Surrogate-model predictions

When Fm-3m Ag(110) on Cmcm ScGe(010) is calculated with ML-estimated r2SCAN+rVV10, the work of separation is 2.06 J/m².